| formula | symmetry | system | method | E_vac − E_VBM [eV] |
|---|---|---|---|---|
| LiY3S5 | P4_132 | (100) facet, from the bulk band edges | ML-r2SCAN+rVV10 | 5.73 |
| SrPbTe2 | P4/mmm | (115) surface, from the bulk band edges | ML-HSE06 | 4.70 |
| C8H17ClF2N3O2P | P-1 | (1-10) facet, from the bulk band edges | ML-r2SCAN | 6.17 |
| BiCdO2Br | Amm2 | (140) facet, from the bulk band edges | ML-HSE06 | 6.96 |
| Ca4AlVO8 | P2_1/c | (100) facet, from the bulk band edges | ML-r2SCAN | 5.13 |
| InNbO4·H2O | P-1 | (100) surface, from the bulk band edges | ML-r2SCAN | 7.50 |
| Zn3Cu6SnGe2S12 | P-1 | (121) facet, from the bulk band edges | ML-r2SCAN | 5.39 |
| CsGdMoO4·2H2O | P2_12_12_1 | (110) facet, from the bulk band edges | ML-r2SCAN | 5.62 |
| Mg3SO6 | R-3 | (11-20) facet, from the bulk band edges | ML-r2SCAN | 5.77 |
| CdZnS2 | Pna2_1 | (110) facet, from the bulk band edges | ML-HSE06 | 6.75 |
| BaSr2ZnSi2O8 | P-3m1 | (11-20) facet, from the bulk band edges | ML-r2SCAN | 6.48 |
| AlHfBO5 | C2/c | (101) facet, from the bulk band edges | ML-r2SCAN+rVV10 | 7.58 |
| AgGeVO5 | C2/c | (001) surface, from the bulk band edges | ML-r2SCAN | 6.71 |
| PdP2S6 | C2 | (010) facet, from the bulk band edges | ML-r2SCAN+rVV10 | 6.39 |
| LaTiNbO6 | P3 | (0001) facet, from the bulk band edges | ML-HSE06 | 6.22 |
| Cu9O2(PO4)4(OH)2 | P-1 | (010) facet, from the bulk band edges | ML-HSE06 | 7.97 |
| K2TeBr6 | Fm-3m | (331) surface, from the bulk band edges | ML-r2SCAN+rVV10 | 6.41 |
| LaBiMo2N6 | Imm2 | (130) surface, from the bulk band edges | ML-r2SCAN | 5.08 |
| BaMgO2 | Cmcm | (100) facet, from the bulk band edges | ML-r2SCAN | 4.27 |
| InVO4 | C222_1 | (011) facet, from the bulk band edges | ML-r2SCAN | 8.53 |
| SrPtO3 | Cmcm | (130) surface, from the bulk band edges | ML-HSE06 | 4.79 |
| Cs3KSnO4 | P-1 | (112) surface, from the bulk band edges | ML-HSE06 | 3.94 |
| Ba3ZnNb32O56 | P1 | (10-1) facet, from the bulk band edges | ML-HSE06 | 4.17 |
| AgCu2O2 | I41/amd | (001) surface, from the bulk band edges | ML-r2SCAN | 5.01 |